Surrogate-model predictions for materials that may not exist:

Calculations on LiYBeSe$_{3}$ (Cmcm, orthorhombic) with ML-r2SCAN+rVV10 yield a hole effective mass m$_{p}$* of 0.71 mₑ.
With ML-r²SCAN, we obtain for BiNa$_{2}$K$_{6}$B$_{3}$F$_{20}$ (P2$_{1}$, monoclinic) (remark: without LO-TO splitting) a highest optical phonon frequency at Γ of 1089 cm^-1.